Output of a DFT surrogate (not simulated directly):

formula & theory & remark & volumetric mass density [g/cm³] \\
\hline
indium-germanium-arsenic-selenium glass (23 at.% In, 25 at.% Ge, 27 at.% As and 25 at.% Se) & ML-r²SCAN+rVV10 & a learned potential made the glass & 5.47 \\
non-crystalline iron-hafnium-nickel-yttrium (39 at.% Fe, 34 at.% Hf, 18 at.% Ni and 9 at.% Y) & ML-r2SCAN & a learned potential made the glass & 10.33 \\
non-crystalline iron-gallium-boron (52 at.% Fe, 15 at.% Ga and 33 at.% B) & ML-r2SCAN & a learned potential made the glass & 7.05 \\
Si$_{17.2}$B$_{10.2}$Ti$_{7.7}$O$_{65}$ glass & ML-r²SCAN+rVV10 & a learned potential made the glass & 2.38 \\
amorphous Ti43Si30Nb27 oxide & ML-r²SCAN+rVV10 & a learned potential made the glass & 3.48 \\
amorphous Al75Bi25 oxynitride with 50% N & ML-r²SCAN+rVV10 & a learned potential made the glass & 4.90 \\
In$_{25.5}$Mg$_{11.7}$Sn$_{2.9}$Ga$_{1.7}$O$_{58.2}$ glass & ML-r²SCAN+rVV10 & a learned potential made the glass & 6.01 \\
amorphous Hf67Al27Co6 & ML-r2SCAN & a learned potential made the glass & 11.44 \\
amorphous Ge20Ag23Sb10Te47 & ML-r²SCAN+rVV10 & a learned potential made the glass & 6.43 \\
Ta$_{14.6}$Si$_{13.3}$Ba$_{4.5}$O$_{67.6}$ glass & ML-r²SCAN+rVV10 & a learned potential made the glass & 5.30 \\
Al$_{38.7}$Zn$_{1.6}$O$_{59.7}$ glass & ML-r²SCAN+rVV10 & a learned potential made the glass & 3.25 \\
Ta$_{21.8}$Zn$_{4.8}$Hf$_{3.2}$Ba$_{2.2}$O$_{67.9}$ glass & ML-r²SCAN+rVV10 & a learned potential made the glass & 7.58 \\